According to ML-DFT (r2SCAN), amorphous B47Fe45Si8 (remark: a learned potential made the glass; the modulus is about 15% above a fully relaxed glass's) has a Young's modulus of 229 GPa. At the ML-r²SCAN+rVV10 level, amorphous Si-C (25 at.% C, balance Si, 2.216 g/cm3) (remark: a learned potential made the glass) shows a Young's modulus of 123 GPa. According to ML-r²SCAN+rVV10, amorphous Ta0.48Al0.35Zr0.17O2.065 (remark: a learned potential made the glass) has a Young's modulus of 112 GPa. According to ML-r²SCAN+rVV10, amorphous Al0.63W0.37O2.055 (remark: a learned potential made the glass) has a Young's modulus of 78 GPa. At the ML-DFT (r2SCAN) level, amorphous B7C8Fe67Si18 (remark: a learned potential made the glass; the modulus is about 15% above a fully relaxed glass's) shows a Young's modulus of 171 GPa. According to ML-r²SCAN+rVV10, amorphous Hf0.4Al0.39Pb0.21O1.595 (remark: a learned potential made the glass) has a Young's modulus of 100 GPa. At the ML-DFT (r2SCAN) level, amorphous Ca51Mo18Pd16Ti15 (remark: a learned potential made the glass; the modulus is about 15% above a fully relaxed glass's) shows a Young's modulus of 29.9 GPa. At the ML-r²SCAN+rVV10 level, amorphous Si51Ti35Al12Fe2 oxide (remark: a learned potential made the glass) shows a Young's modulus of 74 GPa. At the ML-r²SCAN+rVV10 level, amorphous Al0.72Sr0.12La0.09Hf0.07O1.475 (remark: a learned potential made the glass) shows a Young's modulus of 115 GPa. According to ML-DFT (r2SCAN), amorphous Y65Zr35 (remark: a learned potential made the glass; the modulus is about 15% above a fully relaxed glass's) has a Young's modulus of 43.2 GPa. At the ML-r²SCAN+rVV10 level, amorphous In30Ge12As11Se47 (remark: a learned potential made the glass) shows a Young's modulus of 34.0 GPa. According to ML-r²SCAN+rVV10, amorphous Si0.81Sn0.19O2 (remark: a learned potential made the glass) has a Young's modulus of 67 GPa. According to ML-r²SCAN+rVV10, amorphous Al71Ca15B14 oxide (remark: a learned potential made the glass) has a Young's modulus of 113 GPa. At the ML-r²SCAN+rVV10 level, amorphous Y80La20 oxide (remark: a learned potential made the glass) shows a Young's modulus of 101 GPa. At the ML-r²SCAN+rVV10 level, amorphous Ta0.58Al0.34Ga0.08O2.08 (remark: a learned potential made the glass) shows a Young's modulus of 101 GPa. At the ML-r²SCAN+rVV10 level, amorphous Si70B22Ge8 oxide (remark: a learned potential made the glass) shows a Young's modulus of 52.0 GPa.